Machine-learning estimates, not calculations

- KZnF3(100) on MoSe2(0001): ML-r²SCAN+rVV10 interfacial work of separation 0.4 J/m2
- Sr4As2O(001) on t-HfO2(100): ML-r²SCAN+rVV10 interfacial work of separation 0.9 J/m2
- TiSi(110) on Ca2Ge(011): ML-r²SCAN+rVV10 (remark: this method failed a lab check: work of separation) interfacial work of separation 1.7 J/m2
- Nb2O5(100) on CaMgC2O6(10-11): ML-r²SCAN+rVV10 interfacial work of separation 0.9 J/m2